Estimated by a model fitted to DFT

surrogate r2SCAN+rVV10 predicts that a ZrRh3 (100)/TaRu (101) stack has a work of separation of 5.1 J m⁻².

surrogate r2SCAN+rVV10 predicts that a ZrTe (11-20)/YF3 (101) stack (remark: this method failed a lab check: work of separation) has a work of separation of 0.6 J m⁻².

surrogate r2SCAN+rVV10 predicts that a polar orthorhombic ZrO2 (110)/Sr4As2O (001) stack has a work of separation of 1.8 J m⁻².

surrogate r2SCAN+rVV10 predicts that a TiTc (100)/NaRhO2 (10-14) stack (remark: this method failed a lab check: work of separation) has a work of separation of 4.5 J m⁻².

surrogate r2SCAN+rVV10 predicts that Fm-3m LaSb(100) on P212121 Ag2GeO3(001) (remark: this method failed a lab check: work of separation) has a work of separation of 1.8 J m⁻².

surrogate r2SCAN+rVV10 predicts that P-62m Pd2Si(10-10) on P4/mbm V3B2(100) has a work of separation of 4.2 J m⁻².

surrogate r2SCAN+rVV10 gives a LaPt2 (110)/Ir2Si (010) stack a work of separation of 3.7 J m⁻².

surrogate r2SCAN+rVV10 gives a film of Tl (0001) on rhenium diboride-structured ReB2 (11−20) (remark: this method has passed no lab check, and failed one on pairs that react) a work of separation of 2 J m⁻².